Estimated by a model fitted to DFT

surrogate r²SCAN+rVV10 predicts that P6/mmm LaGa2(10-12) on R-3m LiPb(10-11) has a work of separation of 1.49 J m⁻².
surrogate r²SCAN+rVV10 gives a film of MoP2 (010) on NiSi2 (111) a work of separation of 1.59 J m⁻².
surrogate r²SCAN+rVV10 gives P63/mmc Cd(10-10) on Pnma PdGe(111) a work of separation of 1.97 J m⁻².
surrogate r²SCAN+rVV10 gives a film of TiSb2 (112) on YIr2 (111) a work of separation of 3.35 J m⁻².